{"formula": "Li₃CaSn₂", "sg": "C2/m", "case": "(100)-oriented surface", "xc": "ML-r2SCAN", "E_ads of NH₃ (r2SCAN) [eV]": -0.83}
{"formula": "Zn₂RuGaSi", "sg": "Pm3̄m", "xc": "ML-HSE06", "predicted band gap [eV]": 0.00}
{"formula": "amorphous Be₀.₇Sr₀.₃O/4H-SiC interface", "xc": "ML-r2SCAN with hybrid band edges", "remark": "a learned potential made the glass; this method failed a lab check", "electron barrier height [eV]": 0.84}
{"formula": "Sn(100) on Ta2Si(112) (CuAl2 structure)", "xc": "ML-r2SCAN+rVV10", "remark": "this method failed a lab check", "work of separation [J/m²]": 2.42}
{"formula": "Sc₁₅Ni₄As₁₂", "sg": "Immm", "xc": "ML-r2SCAN", "incompressibility [GPa]": 102}
{"formula": "LaHf₄Ga₂", "sg": "Cmmm", "xc": "ML-r2SCAN", "formation enthalpy [eV per atom]": -0.35}
{"formula": "Ni₂Ga₃/AlGaN₂ (0001̄) Schottky contact", "xc": "ML-r2SCAN with HSE06 band edges", "remark": "this method failed a lab check", "n-type Schottky barrier height [eV]": 1.98}
{"formula": "(ZrO₂)₀.₇₂₆(Ta₂O₅)₀.₂₇₄ glass", "xc": "ML-r2SCAN with HSE06's shift", "remark": "a learned potential made the glass; this method failed a lab check", "predicted Tauc gap energy E_T [eV]": 4.81}
{"formula": "Ta₆O₁₃(MoO₃)₂", "sg": "P6₃/m", "case": "Mo self-interstitial, under the most favorable growth conditions for the defect", "xc": "ML-r2SCAN+rVV10 with HSE06 band edges", "remark": "further charges may be stable", "formation energy ΔE_f with the Fermi level at the center of the bandgap [eV]": 1.02}
{"formula": "Nb₄Zn₄PtAu₁₀", "sg": "Cmmm", "xc": "ML-r2SCAN", "incompressibility [GPa]": 166}
{"formula": "1L-MoSe₂ contacted by In (101)", "xc": "ML-r2SCAN+rVV10", "work of adhesion W_adh for rigid separation [J/m²]": 0.44}
{"formula": "amorphous In62Cr32Al6 oxynitride with 35% N", "xc": "ML-r2SCAN+rVV10", "remark": "a learned potential made the glass", "Young's modulus [GPa]": 109}